Neural-network predictions (not calculations):

When the (151) surface of Hf5B2 (Cmmm) is calculated with ML-r2SCAN, the specific surface energy is 2.24 J/m^2. We ran ML-r2SCAN on the (0001) surface of BeTlZn3BiAs4 (P-3m1) and found that its specific surface energy is 0.17 J/m^2. We ran ML-PBEsol on orthorhombic Be4CuSc (061) (Cmmm, No. 65) and found that its specific surface energy is 2.31 J/m^2. When hexagonal Li2Ce14P6S7 (10-11) (P6_3/mmc, No. 194) is calculated with ML-r2SCAN, the specific surface energy is 1.00 J/m^2. We ran ML-r2SCAN on tetragonal Cu3Zn8Mn3Zr4S13 (001) (I-42m, No. 121) and found that its specific surface energy is 0.52 J/m^2. We ran ML-r2SCAN on the (100) surface of GeO2 (Pm) and found that its specific surface energy is 0.68 J/m^2. When tetragonal RuHf2Si2 (111) (P4/mbm, No. 127) is calculated with ML-r2SCAN, the specific surface energy is 2.26 J/m^2. We ran ML-r2SCAN on triclinic Pd15Sr16O48 (010) (P-1, No. 2) and found that its specific surface energy is 1.01 J/m^2. When tetragonal Ni3FeY2Ge4 (112) (P-4m2, No. 115) is calculated with ML-r2SCAN, the specific surface energy is 1.35 J/m^2. When cubic Y6Mn2NbGe9Ir12 (210) (Pm-3m, No. 221) is calculated with ML-r2SCAN, the specific surface energy is 1.74 J/m^2. We ran ML-r2SCAN on the (11-1) surface of FeInO4 (P2/c) and found that its specific surface energy is 0.90 J/m^2. We ran ML-r2SCAN on orthorhombic Be8BBr3F16 (102) (Pmm2, No. 25) and found that its specific surface energy is 0.38 J/m^2. We ran ML-r2SCAN on tetragonal CaTm2Ge2 (110) (P4/mbm, No. 127) and found that its specific surface energy is 1.28 J/m^2. When trigonal Zr2YKTe6 (2-1-11) (P-31m, No. 162) is calculated with ML-r2SCAN, the specific surface energy is 0.26 J/m^2. When orthorhombic ReCu2C2 (101) (Pnma, No. 62) is calculated with ML-r2SCAN, the specific surface energy is 1.48 J/m^2. We ran ML-r2SCAN on the (010) surface of RuRh16Pt7 (Cm) and found that its specific surface energy is 2.57 J/m^2. We ran ML-r2SCAN on hexagonal ZrSrN2 (10-10) (P6_3/mmc, No. 194) and found that its specific surface energy is 1.02 J/m^2. We ran ML-r2SCAN+rVV10 on trigonal Au2YBaSb2 (0001) (P-3m1, No. 164) and found that its specific surface energy is 0.91 J/m^2. We ran ML-r2SCAN on monoclinic Al5In6 (401) (Cm, No. 8) and found that its specific surface energy is 0.50 J/m^2. We ran ML-r2SCAN on the (103) surface of CaNbC2 (Pnma) and found that its specific surface energy is 1.27 J/m^2. We ran ML-r2SCAN+rVV10 on monoclinic SnZnAg2Te3Se (221) (Cm, No. 8) and found that its specific surface energy is 0.43 J/m^2. When monoclinic CdAg2Na2Cl6 (10-1) (C2/m, No. 12) is calculated with ML-r2SCAN, the specific surface energy is 0.20 J/m^2. We ran ML-r2SCAN+rVV10 on the (102) surface of Cs8KNa7Mg16As16 (I-4) and found that its specific surface energy is 0.54 J/m^2. When monoclinic Ga2WMg8 (010) (C2/m, No. 12) is calculated with ML-r2SCAN, the specific surface energy is 0.87 J/m^2.